Machine-learning estimates, not calculations

surrogate r2SCAN+rVV10 gives P63/mmc Ti2GaN(0001) on Pm-3m ZrIr3(111) a work of separation of 5.5 J/m².